Estimated by a model fitted to DFT

According to ML-predicted HSE06, interstitial Fe carrying total charge +2 in Si (diamond-cubic) has an activation energy for migration of 0.78 eV.
At the estimated HSE06 level, vacancy-assisted C on B sites (with V_B) carrying total charge +2 in zinc-blende BAs shows a kinetic barrier to long-range diffusion of 3.61 eV.